ML-r²SCAN gives the (010) surface of Pt3Al2Ge2 [Cmmm] a work function Φ of 4.8 eV.